ML estimates for possibly hypothetical materials (not simulated directly)

ML-DFT-r2SCAN run on SmRuNiAs2 (P4/nmm) finished: stiffness matrix element C44 = 68.3 GPa
ML-DFT-r2SCAN run on I3Na2O9Rb (P2_1/c) finished: predicted direct band gap with SOC = 4.07 eV
ML-DFT-r2SCAN run on Al2Cu3Y (P6_3cm) finished: stiffness matrix element C11 = 195 GPa
ML-r2SCAN with spin–orbit coupling run on Ga16O3Se21 (Pca2_1) finished: linear spin-splitting coefficient for holes = 0.1062 eV Å